Learned estimates of DFT results for materials that may not exist (not simulated directly)

When F on S's site in Sc2S3 (C2/m) (in the growth that favours it most) is calculated with ML-r²SCAN with HSE06 band edges (remark: further charges may be stable), the formation energy (E_F = E_g/2) is 0.05 eV.
We ran ML-r²SCAN on the (112) surface of CdBeO2 (P-4m2) and found that its VBM depth below vacuum is 5.94 eV.
We ran ML-r²SCAN+rVV10 on a TiW(110) (Fd-3m) [bcc (110)]/InGaP2(100) (P-4m2) [zincblende (110)] junction (remark: this method failed a lab check) and found that its work of separation W_sep is 3.10 J/m2.
We ran ML-r²SCAN+rVV10 on an AuZn(100) (Pm-3m)/MoO3(100) (Pnma) junction (remark: this method failed a lab check) and found that its work of separation W_sep is 1.30 J/m2.